melt-quenched amorphous Sb10Ge14Se76
functional: ML-r2SCAN
remark: a learned potential made the glass
static dielectric constant: 11.0

amorphous Si69B27C4 at 2.000 g/cm³
functional: ML-r2SCAN
remark: a learned potential made the glass
static dielectric constant: 17.7

amorphous Hf75Si25 oxynitride with 33% N
functional: ML-r2SCAN
remark: a learned potential made the glass
static dielectric constant: 17.9

melt-quenched amorphous 52MgO-24SiO2-24CaO (mol%)
functional: ML-r2SCAN
remark: a learned potential made the glass
static dielectric constant: 9.7